Machine-learning estimates, not calculations

Crystal, Functional, Remark, Ideal work of separation [J/m2]
TaB2(10-11) (P6/mmm)/ThTe(110) (Pm-3m) interface, ML-estimated r2SCAN+rVV10, -, 2.12
AlGa3N4(010) (Cm) [wurtzite (11-20)]/CoAl2O4(111) (Fd-3m) interface, ML-estimated r2SCAN+rVV10, -, 2.11
Ni3Se2(01-12) (R32)/Ca3SnO(110) (Pm-3m) interface, ML-estimated r2SCAN+rVV10, this method failed a lab check: work of separation, 1.42
Ti3InN(100) (Pm-3m)/BP(110) (F-43m) interface, ML-estimated r2SCAN+rVV10, this method failed a lab check: work of separation, 2.77
TaB2(10-11) (P6/mmm)/YGe(001) (Cmcm) interface, ML-estimated r2SCAN+rVV10, -, 1.94
Li2O(111) (Fm-3m)/SrGa4O7(100) (C2/c) interface, ML-estimated r2SCAN+rVV10, -, 2.23
AuSn(10-10) (P6_3/mmc)/InP(100) (F-43m) interface, ML-estimated r2SCAN+rVV10, this method failed a lab check: work of separation, 1.34
W5Si3(100) (I4/mcm)/ScSi(001) (Cmcm) interface, ML-estimated r2SCAN+rVV10, -, 2.22
RuO2(110) (P4_2/mnm)/6H SiC(10-10) interface, ML-estimated r2SCAN+rVV10, this method failed a lab check: work of separation, 3.05
Fm-3m NaBr(110) on P3221 CaIr2P2(10-10), ML-estimated r2SCAN+rVV10, -, 0.56
Fm-3m Ar(100) on Fm-3m CeO2(110), ML-estimated r2SCAN+rVV10, -, 0.17
GeSb2Te4(0001) (R-3m)/BaMg2Sb2(0001) (P-3m1) interface, ML-estimated r2SCAN+rVV10, -, 0.39